Surrogate-model predictions

V(110) on GeO2(101) (rutile structure) / surrogate r2SCAN+rVV10 (remark: this method failed a lab check: a work of adhesion's change between two substrates) / work of interfacial separation per unit area 5.23 J m⁻²
orthorhombic TiGe2(111) on hexagonal MnSb(10-10) / surrogate r2SCAN+rVV10 / interface separation energy 1.52 J m⁻²
orthorhombic MoP2(010) on hexagonal GaS(0001) / surrogate r2SCAN+rVV10 (remark: this method failed a lab check: work of separation) / interface separation energy 0.23 J m⁻²
NaCl-type ThGe(100) on γ′-Cu3Al(001) / surrogate r2SCAN+rVV10 / interface separation energy 2.23 J m⁻²
rock-salt HoS(100) on mullite-type Bi2Al4O9(001) / surrogate r2SCAN+rVV10 (remark: this method failed a lab check: work of separation) / interface separation energy 1.11 J m⁻²
cubic Mo3Ge(100) on α-GaGeTe(0001) / surrogate r2SCAN+rVV10 (remark: this method failed a lab check: work of separation) / interface separation energy 1.46 J m⁻²
FeB-type ZrGe(010) on monoclinic NbTe2(10-1) / surrogate r2SCAN+rVV10 / interface separation energy 1.18 J m⁻²
body-centered tetragonal In(110) on L12 Ni3Si(110) / surrogate r2SCAN+rVV10 / interface separation energy 3.2 J m⁻²
Fm-3m ThN(100) on Pm-3m FeNi3(110) / surrogate r2SCAN+rVV10 / interface separation energy 2.93 J m⁻²
cubic In2O3(110) on rhombohedral Ba2BiSbO6(10-14) / surrogate r2SCAN+rVV10 / interface separation energy 1.23 J m⁻²
tetragonal TeO2(101) on rhombohedral RbSmSe2(10-14) / surrogate r2SCAN+rVV10 / interface separation energy 0.73 J m⁻²
Fm-3m Cu(111) on P-6m2 ZrTe(10-10) / surrogate r2SCAN+rVV10 / interface separation energy 1.21 J m⁻²
Pnma TlAgTe(001) on R-3c AlF3(0001) / surrogate r2SCAN+rVV10 / interface separation energy 0.7 J m⁻²
R-3m Ti5Al2C3(0001) on R-3m TlBiTe2(0001) / surrogate r2SCAN+rVV10 (remark: this method failed a lab check: work of separation) / interface separation energy 2.3 J m⁻²
P63/mmc Ti3AlC2(0001) on Cmcm CaTi2O4(021) / surrogate r2SCAN+rVV10 / interface separation energy 3.26 J m⁻²
Pm-3m LaPb3(111) on Pm-3n Mo3Si(111) / surrogate r2SCAN+rVV10 / interface separation energy 2.55 J m⁻²
tetragonal VNi3(101) on tetragonal MnPd(001) / surrogate r2SCAN+rVV10 / interface separation energy 4.44 J m⁻²
cubic LuPd(111) on hexagonal Pt2Ge(10-10) / surrogate r2SCAN+rVV10 / interface separation energy 3.95 J m⁻²
Mo(110) on Mo-ended Mo3Si(001) (A15 structure) / surrogate r2SCAN+rVV10 (remark: this method has passed no lab check, and failed one on pairs that react) / work of interfacial separation per unit area 4.53 J m⁻²
rhombohedral Ba3Nb2O8(01-12) on monoclinic Ba2Bi2O5(100) / surrogate r2SCAN+rVV10 / interface separation energy 0.92 J m⁻²
P63/mmc Zr2InN(0001) on Pm-3m NiAl(110) / surrogate r2SCAN+rVV10 / interface separation energy 4.07 J m⁻²
trigonal Sm2O2S(0001) on triclinic Bi4O7(010) / surrogate r2SCAN+rVV10 / interface separation energy 0.85 J m⁻²
tetragonal TiAl(110) on rhombohedral NaHoS2(0001) / surrogate r2SCAN+rVV10 (remark: this method failed a lab check: work of separation) / interface separation energy 0.71 J m⁻²
I4/mmm MoSi2(001) on P63/mmc Mg(10-11) / surrogate r2SCAN+rVV10 / interface separation energy 2.04 J m⁻²
Os(0001)/fluorite-structured CoSi2(111) / surrogate r2SCAN+rVV10 (remark: this method has passed no lab check, and failed one on pairs that react) / work of interfacial separation per unit area 4.49 J m⁻²
rhombohedral CdCN2(01-12) on orthorhombic AlO2H(100) / surrogate r2SCAN+rVV10 / interface separation energy 0.48 J m⁻²
monoclinic Pd7Se2(100) on fcc Pd(100) / surrogate r2SCAN+rVV10 / interface separation energy 2.76 J m⁻²
Im-3m Mo(110) on Fd-3m CoAl2O4(100) / surrogate r2SCAN+rVV10 (remark: this method failed a lab check: work of separation) / interface separation energy 2.51 J m⁻²
tetragonal MgAs4(101) on cubic Rb2Se(110) / surrogate r2SCAN+rVV10 / interface separation energy 0.81 J m⁻²
Zn(0001)/thortveitite-structured Sc2Si2O7(110) / surrogate r2SCAN+rVV10 (remark: this method failed a lab check: a work of adhesion's change between two substrates) / work of interfacial separation per unit area 0.42 J m⁻²
Pm-3m TmTl(100) on Cmc21 Zn2PN3(100) / surrogate r2SCAN+rVV10 (remark: this method failed a lab check: work of separation) / interface separation energy 2.49 J m⁻²
tetragonal TiH2(101) on cubic SrTe(100) / surrogate r2SCAN+rVV10 (remark: this method failed a lab check: work of separation) / interface separation energy 0.55 J m⁻²